Surrogate-model predictions

Crystal, Theory, Remark, Work of separation [J/m^2]
body-centered tetragonal In(110) deposited on trigonal Sc2C(01-11), estimated r2SCAN+rVV10, -, 1.9
Pt(001) on NbO(110) (niobium monoxide type), estimated r2SCAN+rVV10, "this method has passed no lab check, and failed one on pairs that react", 3.9
cubic LuPd(110) deposited on C40 TaGe2(10-10), estimated r2SCAN+rVV10, -, 3
CuPd(110) on SiO2(101) (α-cristobalite structure), estimated r2SCAN+rVV10, this method failed a lab check: a work of adhesion's change between two substrates, 0.3
hexagonal Zn(0001) deposited on trigonal TiTe2(0001), estimated r2SCAN+rVV10, -, 0.6
Pt(111) on NiSi(210) (MnP type), estimated r2SCAN+rVV10, "this method has passed no lab check, and failed one on pairs that react", 4
Al(111) on V2C(111) (ζ-Fe2N type), estimated r2SCAN+rVV10, "this method has passed no lab check, and failed one on pairs that react", 3.3
trigonal Ta2C(10-10) deposited on trigonal CaZn2P2(10-11), estimated r2SCAN+rVV10, this method failed a lab check: work of separation, 2.8
α-CdP2(100) deposited on tetragonal Ba2CaWO6(001), estimated r2SCAN+rVV10, -, 0.7
rhombohedral Al2O3(01-12) deposited on rhombohedral ScBO3(10-14), estimated r2SCAN+rVV10, -, 1.7
tetragonal Ta2B(001) deposited on orthorhombic CoB(110), estimated r2SCAN+rVV10, -, 5.8
Cu3Au-type PaIr3(100) deposited on tetragonal LaCuOSe(101), estimated r2SCAN+rVV10, this method failed a lab check: work of separation, 2